Rough figures, taken from calculations and perturbed at random.

Using approximate r²SCAN, we find that the migration barrier ΔEm in all three dimensions (upper limit) for Mn interstitial migration in monoclinic hafnium dioxide (No. 14, +3 charge state, unpaired electrons: 4) is 3.1 eV.
This section concerns Ge migration by the vacancy mechanism in Al (Fm-3m, fcc, on Al's site, paired with a vacancy of Al), whose migration barrier in all three dimensions in approximate r²SCAN is 0.8 eV.
Using approximate r²SCAN, we find that the unrelaxed work of adhesion for the crystalline AlTa/a-Al2O3 interface, with 4.5 O/nm² at the interface (remark: a learned potential made the glass) is about 2.21 J/m^2.
Modelling the interface between Hf2Si and Si(111), with segregated Te (remark: this method failed its lab check) with approximate r2SCAN with HSE06 band edges, one finds that the electron injection barrier is about 0.16 eV.
The association energy (As_B⁺ + H_i⁻ -> (As_B–H_i)⁰, > 0 is attractive) obtained with approximate HSE06 for As on B's site next to interstitial H in cubic BAs (F-43m) is 1.17 eV.
Using approximate PBE0, we find that the association energy (Ga_Zr⁻ + Y_Zr⁻ -> (Ga_Zr–Y_Zr)²⁻, > 0 is attractive) for Ga on Zr's site next to Y on Zr's site in monoclinic ZrO2 (P21/c) is about 0.1 eV.
For Bi2Te3 on BiTeCl, the conduction band offset ΔEc (positive if lower in BiTeCl) at the approximate r2SCAN+rVV10 with HSE06 band edges level of theory is about -0.12 eV.
According to approximate HSE06, the ΔEm for migration in the (1 0 0) plane for V_O-mediated Cl_O diffusion in monoclinic zirconium oxide (No. 14, +1 charge state) (remark: At the highest saddle the closed shell isn't the lowest electronic state) equals 2.5 eV.
